Estimates, from a fitted model

Columns: ML-estimated mean atomic volume [Å³ per atom]; ML-estimated thermal conductivity k [W/(m K)]
H3C7Br2N3ClF2: 14.50 1.90
Gd6TeI10: 37.7 0.64
Hf4FePd3O12: 11.75 3.80
SrCd1.8Pt0.2Ge2: 23.5 13.9
BaPtF6: 14.43 1.20
Y2HfTe5: 29.1 1.05
Rb2CeBr6: 36.1 0.68
ReIrO4: 10.76 13.3
Dy4NiGa12 (space group Im-3m): 18.30 23.0
Ga17Zr10: 17.72 17.6
Y4Rh3: 22.4 16.0
TcAgS4: 19.56 1.76
BaFeH2F3O2 (space group P-1): 11.92 2.38
Na3Ga2Ta3O12: 12.13 2.66
LuRu3: 16.00 18.6
SrSm2S4: 24.5 1.66
C2FeNF3: 14.09 2.21
TaCl3O24: 15.60 1.83
K2CuSi2O6: 14.60 3.21
NaZr2Se6: 24.5 1.92
Zn4Si: 15.72 42.2
Rb2HfSi3O9: 14.73 2.10
Cs2TaAsO6: 18.60 1.44
KNaLaPO5: 14.33 1.62
Te0.8Se0.2O3 (space group R-3c): 11.62 12.2
Zn0.11Co2.89O4: 9.35 10.6
KMg10AsNb2: 22.9 12.6
Li2ZnSiS4: 19.34 3.76
K2HgS2O: 25.7 0.80
CoH24C19Se2N10: 10.75 2.77
FeCl3O12: 13.76 2.82
Ba2SrSi2S2Se5: 28.3 0.76